Machine-learning estimates, not calculations

Ba2SnO4(001)/Cu2CdGeSe4(001) interface | estimated r2SCAN+rVV10 | work of separation 0.7 J/m²
Pb(001) on TeO2(101) | estimated r2SCAN+rVV10 (remark: this method failed a lab check: a work of adhesion's change between two substrates) | work of separation 0.4 J/m²
LiTl(100)/TaTe4(100) interface | estimated r2SCAN+rVV10 | work of separation 1.2 J/m²
Cu3Au(111) on AlN(11−20) | estimated r2SCAN+rVV10 (remark: this method failed its lab check) | work of separation 1.6 J/m²
Zr5Al3C(10-10)/LiF(100) interface | estimated r2SCAN+rVV10 (remark: this method failed a lab check: work of separation) | work of separation 0.5 J/m²
AuSn(0001)/TaN(11-20) (P-62m) interface | estimated r2SCAN+rVV10 | work of separation 1.2 J/m²
ScPd3(111)/Ta(111) interface | estimated r2SCAN+rVV10 | work of separation 4 J/m²
Pt(001) on LaInO3(100) (orthorhombic perovskite structure) | estimated r2SCAN+rVV10 (remark: this method failed a lab check: a work of adhesion's change between two substrates) | work of separation 1.9 J/m²
Na(110) on SiC(10−10) (4H structure) | estimated r2SCAN+rVV10 (remark: this method failed its lab check) | work of separation 1.6 J/m²
TaN(11-20) (P-6m2)/MoP(10-10) interface | estimated r2SCAN+rVV10 | work of separation 2.9 J/m²
AuZn(110)/ThGe(100) interface | estimated r2SCAN+rVV10 | work of separation 1.9 J/m²
trigonal Pr2O3(0001)/Bi2O2Te(101) interface | estimated r2SCAN+rVV10 | work of separation 0.7 J/m²
C2/m CuAl(10-1) on Cmcm HfSi2(010) | estimated r2SCAN+rVV10 | work of separation 3.2 J/m²
Fm-3m ScAs(100) on Pbam Ru5Si3(010) | estimated r2SCAN+rVV10 | work of separation 2.5 J/m²
ScPt(110)/Pd2B(110) interface | estimated r2SCAN+rVV10 | work of separation 2.6 J/m²
YMg(100)/NbP(101) interface | estimated r2SCAN+rVV10 | work of separation 3.5 J/m²
TaN(10-11) (P-62m)/ZrS3(001) interface | estimated r2SCAN+rVV10 (remark: this method failed a lab check: work of separation) | work of separation 1 J/m²
I4/m Ti5Se4(110) on P21/c Bi2O3(010) | estimated r2SCAN+rVV10 (remark: this method failed a lab check: work of separation) | work of separation 1 J/m²
Ti5Si3(10-11)/DyCl3(010) interface | estimated r2SCAN+rVV10 (remark: this method failed a lab check: work of separation) | work of separation 1.3 J/m²
Nb21S8(100)/Nb3S4(10-10) interface | estimated r2SCAN+rVV10 | work of separation 1.9 J/m²
Al(110)/Pt2Si3(0001) interface | estimated r2SCAN+rVV10 | work of separation 2.6 J/m²
Al(001) on Ta2C(0001) (anti-CdI2 structure) | estimated r2SCAN+rVV10 (remark: this method has passed no lab check, and failed one on pairs that react) | work of separation 4.4 J/m²
NbB(010)/Ni3Ge(100) interface | estimated r2SCAN+rVV10 | work of separation 5.3 J/m²
ZnTe(100)/ZnCl2(010) interface | estimated r2SCAN+rVV10 | work of separation 0.8 J/m²